# Surrogate-model predictions (not simulated directly)

ML-r2SCAN+rVV10 run on P42/mnm ZnF2(100) on Fm-3m SnF3(100) finished: minimum atom–atom distance between film and substrate = 1.96 angstrom
ML-r2SCAN+rVV10 run on P21/m MoTe2(001) on Fd-3m MgAl2O4(111) finished: minimum atom–atom distance between film and substrate = 2.62 angstrom
ML-r2SCAN+rVV10 run on cubic CsF(100)/cubic LaSe(100) finished: minimum atom–atom distance between film and substrate = 2.44 angstrom
ML-r2SCAN+rVV10 run on bcc W(100)/cubic MnSe(100) finished: minimum atom–atom distance between film and substrate = 2.61 angstrom
ML-r2SCAN+rVV10 run on trigonal MgI₂(0001)/tetragonal CuInSe₂(110), fit 2 finished: minimum atom–atom distance between film and substrate = 3.71 angstrom
ML-r2SCAN+rVV10 run on fcc Pb(100)/cubic YNiBi(110) finished: minimum atom–atom distance between film and substrate = 2.72 angstrom
ML-r2SCAN+rVV10 run on hexagonal MoSe₂(0001)/rhombohedral SrZrN₂(10-14) finished: minimum atom–atom distance between film and substrate = 3.20 angstrom
ML-r2SCAN+rVV10 run on Pm-3n Nb3Au(111) on F-43m BeSe(110), fit 2 finished: minimum atom–atom distance between film and substrate = 2.40 angstrom
ML-r2SCAN+rVV10 run on cubic Ir(100)/cubic LaSb(100) finished: minimum atom–atom distance between film and substrate = 2.68 angstrom
ML-r2SCAN+rVV10 run on cubic ScS(100)/tetragonal ZrH₂(101) finished: minimum atom–atom distance between film and substrate = 2.08 angstrom
ML-r2SCAN+rVV10 run on tetragonal Nb₄O₅(201)/hexagonal WC(11-20) finished: minimum atom–atom distance between film and substrate = 2.01 angstrom
ML-r2SCAN+rVV10 run on tetragonal Sn(101)/bcc Mo(110) finished: minimum atom–atom distance between film and substrate = 2.78 angstrom
ML-r2SCAN+rVV10 run on cubic MgS(100)/PbFCl-type LaSF(101), fit 3 finished: minimum atom–atom distance between film and substrate = 2.16 angstrom
ML-r2SCAN+rVV10 run on C2/m As2Te3(001) on Pnnm InS(100) finished: minimum atom–atom distance between film and substrate = 2.88 angstrom
ML-r2SCAN+rVV10 run on hexagonal MoC(11-20)/orthorhombic InVO₄(011) finished: minimum atom–atom distance between film and substrate = 1.96 angstrom
ML-r2SCAN+rVV10 run on hcp Os(0001)/monoclinic PbTi₃O₇(101) finished: minimum atom–atom distance between film and substrate = 2.02 angstrom